Surrogate-model predictions

Task: estimate the surrogate HSE06 result for a Li–H defect pair (Li_{C}–H_{i}) in zinc-blende SiC (remark: shallow levels aren't counted).
Answer: transition level above valence band (+2/+1) 0.42 eV

Task: estimate the ML-predicted HSE06 result for a P–Ru defect pair (P_{Ge}–Ru_{Si}) in zinc-blende Si0.5Ge0.5 (ordered alloy) (remark: shallow levels aren't counted).
Answer: transition level below conduction band (0/-1) 0.12 eV

Q: What does ML-HSE06 give for C on O's site next to interstitial C in α-quartz SiO2 (space group P3221)?
A: The binding energy (positive if they attract) (C_O(0) + C_i(+2) → C_O–C_i(+2)) is 4.22 eV.

Task: estimate the estimated HSE06 result for a W–Li defect pair (W_{Hf}–Li_{i}) in baddeleyite-type HfO2.
Answer: binding energy (positive if they attract) (W_Hf(+1) + Li_i(+1) → W_Hf–Li_i(+2)) -0.05 eV

Q: What does ML-HSE06 give for Hf on Al's site next to interstitial K in wurtzite AlN (space group P63mc)?
A: The binding energy (positive if they attract) (between neutral defects) is 1.41 eV.

Q: What does ML-estimated r2SCAN give for Zr migration by the interstitial mechanism in La2O3 (space group P-3m1) (hexagonal, charge +2)?
A: The migration barrier is 1.53 eV.

Q: What does estimated HSE06 give for a P–C defect pair (P_{N}–C_{i}) in wurtzite GaN?
A: The binding energy (positive if they attract) (Fermi level at the conduction band's bottom) is 0.36 eV.

Q: What does ML-predicted HSE06 give for a Ca–vacancy defect pair (Ca_{Ge}–V_{O}) in tetragonal GeO2?
A: The binding energy (positive if they attract) (Fermi level at the conduction band's bottom) is 0.89 eV.

Task: estimate the ML-HSE06 result for an Al–Na defect pair (Al_{Mo}–Na_{i}) in molybdenite (MoS2) (space group P63/mmc) (remark: shallow levels aren't counted).
Answer: transition level above valence band (-1/-2) 0.59 eV

Q: What does ML-estimated HSE06 give for a F–Sc defect pair (F_{N}–Sc_{B}) in h-BN (space group P63/mmc) (remark: shallow levels aren't counted)?
A: The transition level above valence band (+1/0) is 3.23 eV.

Q: What does estimated HSE06 give for S on O's site next to a vacancy of O in HfZrO4 (space group Pc) (an ordered alloy) (remark: shallow levels aren't counted)?
A: The transition level above valence band (0/-2) is 5.11 eV.

Task: estimate the ML-predicted HSE06 result for a B–N defect pair (B_{Ti}–N_{O}) in anatase TiO2 (space group I41/amd).
Answer: binding energy (positive if they attract) (B_Ti(-1) + N_O(+5) → B_Ti–N_O(+4)) 2.58 eV

Q: What does estimated HSE06 give for vanadium hopping between interstitial positions in zinc-blende ZnS (q=+1)?
A: The migration barrier is 1.03 eV.

Q: What does surrogate HSE06 give for a Lu–Cl defect pair (Lu_{Al}–Cl_{i}) in sapphire (Al2O3) (remark: shallow levels aren't counted)?
A: The transition level above valence band (0/-1) is 4.47 eV.

Task: estimate the ML-predicted HSE06 result for a Ba–Ti defect pair (Ba_{Ga}–Ti_{Ga}) in beta-Ga2O3 (remark: shallow levels aren't counted).
Answer: transition level above valence band (+2/+1) 0.63 eV

Q: What does surrogate r2SCAN give for Co hopping between interstitial positions in zircon-type HfSiO4 (q=+3)?
A: The migration barrier is 1.01 eV.

Q: What does ML-HSE06 give for a Se–Co defect pair (Se_{C}–Co_{i}) in diamond (C)?
A: The binding energy (positive if they attract) (Se_C(0) + Co_i(+1) → Se_C–Co_i(+1)) is 0.99 eV.

Q: What does estimated HSE06 give for Si on Ge's site next to interstitial Na in diamond-cubic Ge (space group Fd-3m)?
A: The binding energy (positive if they attract) (between neutral defects) is -0.01 eV.

Task: estimate the ML-r2SCAN result for Ta hopping between interstitial positions in tetragonal SnO (q=+5).
Answer: migration barrier 1.4 eV

Task: estimate the ML-HSE06 result for Fe on Si's site next to Zr on Si's site in β-Si3N4 (space group P63/m).
Answer: binding energy (positive if they attract) (Fermi level at the valence band's top) 0.29 eV

Q: What does ML-predicted HSE06 give for a Zn–vacancy defect pair (Zn_{Al}–V_{Al}) in cubic AlAs (remark: shallow levels aren't counted)?
A: The transition level above valence band (-3/-4) is 1.98 eV.

Q: What does ML-predicted HSE06 give for a Ga–F defect pair (Ga_{P}–F_{i}) in zinc-blende InP (remark: shallow levels aren't counted)?
A: The transition level above valence band (+3/+1) is 0.25 eV.

Task: estimate the ML-r2SCAN result for Bi hopping between interstitial positions in ordered crystalline InGaZnO4 (q=+1).
Answer: migration barrier 1.07 eV

Q: What does ML-predicted HSE06 give for Ar hopping between interstitial positions in bixbyite Y2O3 (q=0)?
A: The migration barrier is 1.23 eV.

Q: What does surrogate HSE06 give for a Nb–Sb defect pair (Nb_{Cu}–Sb_{Cu}) in Cu2O (space group Pn-3m)?
A: The binding energy (positive if they attract) (Nb_Cu(0) + Sb_Cu(0) → Nb_Cu–Sb_Cu(0)) is 0.44 eV.

Task: estimate the ML-HSE06 result for S hopping between interstitial positions in orthorhombic YF3 (q=+2).
Answer: migration barrier 1.21 eV

Task: estimate the ML-predicted HSE06 result for a Mg–Ti defect pair (Mg_{Al}–Ti_{La}) in rhombohedral LaAlO3 (space group R-3c).
Answer: binding energy (positive if they attract) (Mg_Al(+1) + Ti_La(+1) → Mg_Al–Ti_La(+2)) 0.59 eV

Q: What does ML-predicted HSE06 give for a vacancy of O next to interstitial Be in bixbyite In2O3 (space group Ia-3) (remark: shallow levels aren't counted)?
A: The transition level above valence band (+4/+2) is 1.88 eV.